Calculated results with some random noise added

| Formula | Space group | System | Theory | Remark | Result |
|---|---|---|---|---|---|
| 4H-SiC | P63mc | 1NN complex of Mg occupying one Si site with the B-on-Si substitution | approximate HSE06 | B_Si–Mg_Si can rearrange into a lower defect | ε(+1/0) − E_V 0.69 eV |
| zinc-blende GaAs | - | Cu-on-Ga substitution and a single Be atom replacing Ga on neighbouring sites | approximate HSE06 | - | E(-2/-3) − E_VBM 0.65 eV |
| Hf0.5Zr0.5O2 in hafnia's polar orthorhombic form, with Hf and Zr in alternate (001) planes | - | W occupying one Hf site paired with La substituting for Zr at nearest-neighbour distance | approximate HSE06 | some electrons of La_Zr–W_Hf(-5) may be the host's own; La_Zr–W_Hf(-5) may not be converged; La_Zr–W_Hf(-7) may not be converged; some electrons of La_Zr–W_Hf(-7) may be the host's own; the host may rearrange around La_Zr–W_Hf(-7) | position of the -5/-7 level above the VBM 5.22 eV |
| zinc-blende GaP | - | Mg at a site normally held by Ga immediately neighbouring one O atom in place of a host P atom | approximate HSE06 | - | position of the -1/-2 level above the VBM 1.71 eV |
| monoclinic HfO2 | - | 1NN complex of Y at a site normally held by Hf with an interstitial F atom | approximate HSE06 | Y_Hf–F_i(+1) can rearrange into a lower defect; Y_Hf–F_i(+1) is lower with its parts further apart; the host may rearrange around Y_Hf–F_i(+1); a lower state of Y_Hf–F_i(+1) may be missing; Y_Hf–F_i(0) can rearrange into a lower defect; the host may rearrange around Y_Hf–F_i(0); Y_Hf–F_i can rearrange into a lower defect | transition level for +1/0 relative to the VBM 0.4 eV |
| wurtzite AlN | P63mc | silicon substituting for aluminum paired with a vacant nitrogen site | approximate HSE06 | - | thermodynamic charge transition level (-1/-3) from the valence band 5.25 eV |
| alpha-Al2O3 | R-3c | Mg in place of one Al atom beside Ca substituting for Al | approximate HSE06 | - | position of the 0/-1 level above the VBM 1.16 eV |
| cubic Y2O3 | - | N on the O site beside a F_O substitution | approximate HSE06 | F_O–N_O(+5) may not be converged | ε(+5/+3) above the valence band maximum 1.12 eV |
| crystalline InGaZnO4, with Ga and Zn ordered in rows | - | vacancy of Ga next to interstitial H | approximate HSE06 | the host may rearrange around v_Ga–H_i(+1) | position of the +1/-2 level above the VBM 1.78 eV |
| monoclinic ZrO2 | - | Cl atom occupying an O site | approximate HSE06 | the host may rearrange around Cl_O(+3) | ε(+3/+1) above the valence band maximum 1.03 eV |
| rutile SnO2 | - | Mg on the Sn site | approximate HSE06 | the host may rearrange around Mg_Sn(+1) | ε(+1/0) − E_V 0.77 eV |
| bulk hexagonal BN | - | Si at a B site | approximate HSE06 | - | +1/0 thermodynamic level (from VBM) 3.06 eV |
| alpha-quartz SiO2 | P3221 | Ga occupying one Si site directly beside a single Ga atom replacing Si | approximate HSE06 | - | transition level above valence band (0/-1) 0.43 eV |
| diamond cubic Si | Fd-3m | complex of N on the Si sublattice and substitutional B on the Si site at nearest-neighbour separation | approximate HSE06 | - | ε(0/-1) above the valence band maximum 1.06 eV |
| wurtzite GaN | - | Sc-on-Ga substitution in the first coordination shell of a vacancy on the N sublattice | approximate HSE06 | - | (+1/0) level measured from the valence band maximum 2.03 eV |
| β-Ga2O3 | C2/m | N_O-Ga_i complex | approximate HSE06 | N_O–Ga_i(+4) may not be converged | thermodynamic charge transition level (+4/+2) from the valence band 0.93 eV |
| sphalerite-type CdTe | - | Cl substituting for Te next to a Cd vacancy | approximate HSE06 | - | ε(+1/-1) referenced to the valence band edge 0.09 eV |
| beta-Si3N4 | - | one Hf atom in place of a host Si atom directly beside Ge occupying one Si site | approximate HSE06 | - | transition level above valence band (0/-2) 4.88 eV |
| cubic diamond (C) | - | S in place of one C atom | approximate HSE06 | - | transition level above valence band (0/-1) 5.37 eV |
| bixbyite In2O3 | - | Mg on In's site next to a vacancy of In | approximate HSE06 | - | transition level for 0/-1 relative to the VBM 1.55 eV |
| rutile GeO2 | - | vacancy of Ge next to a vacancy of O | approximate HSE06 | v_Ge–v_O can rearrange into a lower defect | thermodynamic -1/-2 level above the valence band 1.46 eV |
| zinc-blende ZnTe | - | Al_Zn substitution | approximate HSE06 | at or just beyond a band edge in HSE06 | transition level above valence band (+1/-1) 2.13 eV |
| zircon, ZrSiO4 | - | O vacancy in the first coordination shell of a vacancy left by a missing O atom | approximate HSE06 | - | transition level above valence band (-2/-3) 5.99 eV |
| wurtzite ZnO | - | Cu on the Zn sublattice directly beside S substituting for O | approximate HSE06 | Cu_Zn–S_O can rearrange into a lower defect; at or just beyond a band edge in HSE06 | thermodynamic charge transition level (0/-1) from the valence band 2.86 eV |
| α-BeO | - | empty O lattice site next to the O vacancy | approximate HSE06 | - | thermodynamic charge transition level (-1/-2) from the valence band 8.21 eV |
| zinc-blende ZnSe | F-43m | missing Zn atom beside a N atom occupying a Se site | approximate HSE06 | the host may rearrange around N_Se–v_Zn(+1); N_Se–v_Zn can rearrange into a lower defect | +1/-2 level relative to the VBM 1.24 eV |
| tetragonal SrTiO3 | - | hydrogen atom at an interstitial site beside a hydrogen atom at an interstitial site | approximate HSE06 | sensitive to the host's soft mode; the perfect host can distort, which the reference lacks; at or just beyond a band edge in HSE06 | +2/0 level, VBM-referenced 3.57 eV |